Machine-learning estimates, not calculations

Task: estimate the ML-predicted r2SCAN+rVV10 result for a TiAl(101) (P4/mmm)/HfB₂(112̄0) (P6/mmm) stack.
Answer: work of interfacial separation 4 J m⁻²

Q: What does ML-predicted r2SCAN+rVV10 give for a HfMo₂(110) (Fd3̄m)/RuO₂(100) (P4₂/mnm) stack?
A: The work of interfacial separation is 5.6 J m⁻².

Q: What does ML-predicted r2SCAN+rVV10 give for a Cr₃Si(100) (Pm3̄n)/CdTe(100) (F4̄3m) stack (remark: this method failed a lab check: work of separation)?
A: The work of interfacial separation is 2 J m⁻².

Q: What does ML-predicted r2SCAN+rVV10 give for Tl(0001) bonded to MgWO₄(1̄11) (wolframite structure) (remark: this method failed a lab check: a work of adhesion's change between two substrates)?
A: The work of separation (WoS) is 0.4 J m⁻².

Task: estimate the ML-predicted r2SCAN+rVV10 result for a DyNiSb(110) (F4̄3m)/YNiSb(110) (F4̄3m) stack.
Answer: work of interfacial separation 2.8 J m⁻²

Task: estimate the ML-predicted r2SCAN+rVV10 result for a DyH₂(111) (Fm3̄m)/Ru₄Si₃(001) (Pnma) stack.
Answer: work of interfacial separation 2.8 J m⁻²

Q: What does ML-predicted r2SCAN+rVV10 give for a HoAs(100) (Fm3̄m)/CaZrO₃(010) (Pnma) stack (remark: this method failed a lab check: work of separation)?
A: The work of interfacial separation is 1.8 J m⁻².

Task: estimate the ML-predicted r2SCAN+rVV10 result for Cu(111) on HfO2(210) (polar orthorhombic hafnia structure) (remark: this method failed a lab check: a work of adhesion's change between two substrates).
Answer: work of separation (WoS) 1.2 J m⁻²

Q: What does ML-predicted r2SCAN+rVV10 give for a Mo₃Ge(111) (Pm3̄n)/Ti₅Si₄(100) (P4₁2₁2) stack?
A: The work of interfacial separation is 4.8 J m⁻².

Q: What does ML-predicted r2SCAN+rVV10 give for a Mo₃Si(100) (Pm3̄n)/ZrSe₃(001) (P2₁/m) stack (remark: this method failed a lab check: work of separation)?
A: The work of interfacial separation is 2.2 J m⁻².

Task: estimate the ML-predicted r2SCAN+rVV10 result for Pnma TiSi(110) on Fm-3m HfC(100).
Answer: work of interfacial separation 2.2 J m⁻²

Task: estimate the ML-predicted r2SCAN+rVV10 result for a PtCoO₂(0001) (R3̄m)/Pd₂Ge(101̄0) (P6̄2m) stack.
Answer: work of interfacial separation 4.6 J m⁻²

Q: What does ML-predicted r2SCAN+rVV10 give for a MgBr₂(0001) (P3̄m1)/Gd₃BiO₃(201̄) (C2/m) stack?
A: The work of interfacial separation is 0.7 J m⁻².

Task: estimate the ML-predicted r2SCAN+rVV10 result for Y(0001) on NiSi(111) (MnP structure) (remark: this method has passed no lab check, and failed one on pairs that react).
Answer: work of separation (WoS) 3.4 J m⁻²

Task: estimate the ML-predicted r2SCAN+rVV10 result for a V₂AlC(0001) (P6₃/mmc)/Ta₂Si(211) (I4/mcm) stack.
Answer: work of interfacial separation 5.2 J m⁻²

Task: estimate the ML-predicted r2SCAN+rVV10 result for R-3m Ti5Al2C3(0001) on I4/mcm Hf2Ge(211).
Answer: work of interfacial separation 3.8 J m⁻²

Q: What does ML-predicted r2SCAN+rVV10 give for Pt(001) bonded to YB₆(111) (calcium hexaboride structure) (remark: this method has passed no lab check, and failed one on pairs that react)?
A: The work of separation (WoS) is 3.6 J m⁻².

Q: What does ML-predicted r2SCAN+rVV10 give for a Pt(100) (Fm3̄m)/AuSn(101̄0) (P6₃/mmc) stack?
A: The work of interfacial separation is 3 J m⁻².

Q: What does ML-predicted r2SCAN+rVV10 give for a BaGeO₃(001) (P2₁2₁2₁)/BaMg₂As₂(101̄1) (P3̄m1) stack?
A: The work of interfacial separation is 0.6 J m⁻².

Q: What does ML-predicted r2SCAN+rVV10 give for R-3 MnTiO3(0001) on P-3m1 Mg3Sb2(0001)?
A: The work of interfacial separation is 1.4 J m⁻².

Q: What does ML-predicted r2SCAN+rVV10 give for a Ge(100) (Fd3̄m)/BeTe(100) (F4̄3m) stack?
A: The work of interfacial separation is 1 J m⁻².

Task: estimate the ML-predicted r2SCAN+rVV10 result for a NiSi₂(110) (Fm3̄m)/Cu₃Sn(100) (Pmmn) stack.
Answer: work of interfacial separation 2.2 J m⁻²

Q: What does ML-predicted r2SCAN+rVV10 give for P4/mmm K2PdCl4(100) on F-43m ZnSe(111)A?
A: The work of interfacial separation is 0.3 J m⁻².

Task: estimate the ML-predicted r2SCAN+rVV10 result for a HfMo₂(110) (Fd3̄m)/RbDyO₂(101̄4) (R3̄m) stack (remark: this method failed a lab check: work of separation).
Answer: work of interfacial separation 1.9 J m⁻²

Task: estimate the ML-predicted r2SCAN+rVV10 result for a V(100) (Im3̄m)/LuPd(100) (Pm3̄m) stack.
Answer: work of interfacial separation 3.5 J m⁻²

Task: estimate the ML-predicted r2SCAN+rVV10 result for I4/mmm TiH2(112) on Cmcm Hf3AlN(001).
Answer: work of interfacial separation 3 J m⁻²

Task: estimate the ML-predicted r2SCAN+rVV10 result for a Nb₂AlC(0001) (P6₃/mmc)/NiSb₂(010) (Pnnm) stack.
Answer: work of interfacial separation 3 J m⁻²

Task: estimate the ML-predicted r2SCAN+rVV10 result for a Li(110) (Im3̄m)/NdS₂(100) (P2₁/c) stack (remark: this method failed a lab check: work of separation).
Answer: work of interfacial separation 1.3 J m⁻²

Task: estimate the ML-predicted r2SCAN+rVV10 result for I4/m Ti5Se4(110) on Pm-3m CoGa(111).
Answer: work of interfacial separation 2.1 J m⁻²

Task: estimate the ML-predicted r2SCAN+rVV10 result for a Pt₂Si(112) (I4/mmm)/W₅Si₃(110) (I4/mcm) stack.
Answer: work of interfacial separation 3.7 J m⁻²

Q: What does ML-predicted r2SCAN+rVV10 give for a FeRh(100) (Pm3̄m)/Nb(111) (Im3̄m) stack?
A: The work of interfacial separation is 4.5 J m⁻².

Task: estimate the ML-predicted r2SCAN+rVV10 result for a Ni₂Ge(100) (Pnma)/Y₃TaO₇(010) (C222₁) stack (remark: this method failed a lab check: work of separation).
Answer: work of interfacial separation 1.3 J m⁻²